lanthanum oxytelluride (La2O2Te) [P6_3/mmc] | ML-PBEsol+U | total (electronic + ionic) dielectric constant 17.8
cadmium thioindate (CdIn2S4) [I-4] | ML-r2SCAN and r2SCAN+rVV10 | total (electronic + ionic) dielectric constant 8.9
BaCoPdO3 [Cm] | ML-DFT-r2SCAN | total (electronic + ionic) dielectric constant 15.3
W3ReSe6S2 [P3m1] | ML-r2SCAN and r2SCAN+rVV10 | total (electronic + ionic) dielectric constant 11.7